ML-HSE06 + SOC gives the In$_{0.125}$Al$_{0.375}$Ga$_{0.5}$P/AlP heterojunction, coherently strained to (001)-oriented AlAs$_{0.875}$P$_{0.125}$ (remark: this method failed a lab check) a valence band lineup (first layer measured from the second layer) of 0.34 eV.